Surrogate-model predictions

cubic HoTl(110)/cubic TiRu(110) interface by estimated r²SCAN+rVV10 -> ideal work of separation (W_sep) 3.14 J/m2
P213 RhSi(110) on P63/mmc Tm(0001) by estimated r²SCAN+rVV10 -> ideal work of separation (W_sep) 3.77 J/m2
cubic LuPd(110)/thortveitite-type indium disilicate (010) interface by estimated r²SCAN+rVV10 (remark: this method failed a lab check: work of separation) -> ideal work of separation (W_sep) 3.22 J/m2
orthorhombic ZrPtGe(001)/cubic strontium titanate (100) interface by estimated r²SCAN+rVV10 (remark: this method failed a lab check: work of separation) -> ideal work of separation (W_sep) 1.59 J/m2
Ni(001) on TaN-ended TaN(0001) (ε-TaN structure) by estimated r²SCAN+rVV10 (remark: this method has passed no lab check, and failed one on pairs that react) -> separation work 3.06 J/m2
Fd-3m SrPd2(110) on Fd-3m C(110) by estimated r²SCAN+rVV10 (remark: this method failed a lab check: work of separation) -> ideal work of separation (W_sep) 2.92 J/m2
tetragonal V8N(100)/titanium dioxide (100) (P42/mnm) interface by estimated r²SCAN+rVV10 (remark: this method failed a lab check: work of separation) -> ideal work of separation (W_sep) 2.77 J/m2
cubic lead selenide (111)/cubic potassium chloride (100) interface by estimated r²SCAN+rVV10 -> ideal work of separation (W_sep) 0.19 J/m2
orthorhombic nickel germanide (001)/tetragonal tellurium dioxide (110) interface by estimated r²SCAN+rVV10 (remark: this method failed a lab check: work of separation) -> ideal work of separation (W_sep) 0.94 J/m2
tetragonal lanthanum oxytelluride (101)/trigonal BaMg2As2(0001) interface by estimated r²SCAN+rVV10 -> ideal work of separation (W_sep) 0.9 J/m2
cubic lanthanum(100)/hexagonal strontium(0001) interface by estimated r²SCAN+rVV10 -> ideal work of separation (W_sep) 1.12 J/m2
CuZn(110) on top of N-terminated Ti3AlN(111) (antiperovskite type) by estimated r²SCAN+rVV10 (remark: this method has passed no lab check, and failed one on pairs that react) -> separation work 2.3 J/m2
hexagonal beryllium(10-11)/cubic YPt3(110) interface by estimated r²SCAN+rVV10 -> ideal work of separation (W_sep) 4.63 J/m2
Fd-3m TiW(100) [bcc (100)] on P4/nmm ZrS(001) by estimated r²SCAN+rVV10 -> ideal work of separation (W_sep) 2.34 J/m2
P21/c MoO2(100) on Pm-3m NbRh3(111) by estimated r²SCAN+rVV10 -> ideal work of separation (W_sep) 2.64 J/m2
orthorhombic platinum silicide (100)/cubic lead selenide (100) interface by estimated r²SCAN+rVV10 (remark: this method failed a lab check: work of separation) -> ideal work of separation (W_sep) 1.11 J/m2
trigonal tin disulfide (0001)/cubic RbHgF3(110) interface by estimated r²SCAN+rVV10 -> ideal work of separation (W_sep) 0.21 J/m2
F-43m BAs(111)A on P-6m2 GaSe(0001) by estimated r²SCAN+rVV10 -> ideal work of separation (W_sep) 0.28 J/m2
Fm-3m Ni(110) on I4/mcm Zr2Ni(101) by estimated r²SCAN+rVV10 -> ideal work of separation (W_sep) 4.55 J/m2
tetragonal Nb21S8(100)/cotunnite-type barium hydride (001) interface by estimated r²SCAN+rVV10 (remark: this method failed a lab check: work of separation) -> ideal work of separation (W_sep) 1.43 J/m2
monoclinic tantalum triselenide (001)/hexagonal cobalt(10-11) interface by estimated r²SCAN+rVV10 -> ideal work of separation (W_sep) 1.94 J/m2
ReO3-type scandium fluoride (110)/rhombohedral KYS2(10-14) interface by estimated r²SCAN+rVV10 -> ideal work of separation (W_sep) 0.58 J/m2
ruthenium(0001) on top of lithium phosphate (010) (lithiophosphate type) by estimated r²SCAN+rVV10 (remark: this method failed a lab check: a work of adhesion's change between two substrates) -> separation work 0.84 J/m2
hexagonal vanadium aluminum carbide (0001)/orthorhombic silicon disulfide (100) interface by estimated r²SCAN+rVV10 (remark: this method failed a lab check: work of separation) -> ideal work of separation (W_sep) 2.56 J/m2